Machine-learning estimates, not calculations

β-Ga2O3 in C2/m, Na_Ga-Zn_Ga pair by ML-estimated HSE06 → binding energy (attraction positive) for Na_Ga(0) + Zn_Ga(+1) → Na_Ga–Zn_Ga(+1) 0.93 eV
zircon-type HfSiO4, Ti at a site normally held by Hf paired with substitutional W on the Si site at nearest-neighbour distance by ML-HSE06 → complex binding energy for total charge -4 -0.42 eV
4H-SiC in P63mc, Se_Si-O_i complex by surrogate HSE06 → charge-conserving binding energy for Se_Si(0) + O_i(0) → Se_Si–O_i(0) 1.87 eV
monoclinic HfO2, complex of Nb at a Hf site and Ta replacing a Hf atom by estimated HSE06 → binding energy associated with Nb_Hf(-1) + Ta_Hf(0) → Nb_Hf–Ta_Hf(-1) 0.14 eV
wurtzite ZnO, nearest-neighbor pair of substitutional Si on the Zn sublattice and Cl replacing an O atom by ML-estimated HSE06 → complex binding energy, Cl_O(+1) + Si_Zn(+2) → Cl_O–Si_Zn(+3) -1.72 eV
wurtzite AlN in P63mc, Ti on Al's site next to interstitial H by ML-estimated HSE06 → binding energy associated with Ti_Al(0) + H_i(-1) → Ti_Al–H_i(-1) 0.64 eV
wurtzite GaN in P63mc, Ti_Ga-Fe_i complex by surrogate HSE06 → binding energy evaluated at the conduction band's bottom 0.51 eV
In0.5Ga0.5As, with In and Ga in alternate (001) planes (the real alloy is mostly random), 1NN complex of the Cu interstitial with the V_In defect by ML-estimated HSE06 → binding energy when E_F lies at the conduction band's bottom 1.3 eV
tungstenite (WS2) in P63/mmc, Ga replacing a S atom next to substitutional N on the S sublattice by estimated HSE06 → binding energy (positive if they attract) (Ga_S(-1) + N_S(-1) → Ga_S–N_S(-2)) -0.03 eV
zinc-blende GaAs, O interstitial in the first coordination shell of a single H interstitial by estimated HSE06 → binding energy (positive if they attract) (H_i(+1) + O_i(0) → H_i–O_i(+1)) 0.46 eV
α-Al2O3, tin replacing an aluminum atom next to a H_i interstitial by surrogate HSE06 → binding energy (attraction positive) for Sn_Al(0) + H_i(-1) → Sn_Al–H_i(-1) 1.2 eV
diamond-cubic Ge in Fd-3m, nearest-neighbour configuration of the Zn-on-Ge substitution and the O interstitial by estimated HSE06 → binding energy with the Fermi level at mid-gap 0.03 eV
monoclinic ZrO2, nearest-neighbor pair of an extra, interstitial Cl atom and Ta in place of one Zr atom by estimated HSE06 → E_B (neutral) 1.33 eV
bixbyite In2O3, interstitial Fe atom directly beside Ti at a site normally held by In by ML-predicted HSE06 → complex binding energy with E_F at the host's own trapped hole's level -0.86 eV
Hf0.5Zr0.5O2 in hafnia's polar orthorhombic form, with Hf and Zr in alternate (001) planes, substitutional lutetium on the zirconium sublattice beside substitutional calcium on the zirconium sublattice by surrogate HSE06 → binding energy of the complex formed via Ca_Zr(0) + Lu_Zr(-1) → Ca_Zr–Lu_Zr(-1) 0.32 eV
diamond, complex of O on the C site and interstitial C by ML-HSE06 → association energy for O_C(+1) + C_i(+1) → O_C–C_i(+2) 3.81 eV